Rough figures, taken from calculations and perturbed at random

approximate DFT-HSE06 predicts that a Ti-for-Hf substitution complexed with a Mg-for-Hf substitution in monoclinic hafnium(IV) oxide in P2_1/c has a (0/2-) thermodynamic transition level above the valence band edge of 1.43 eV.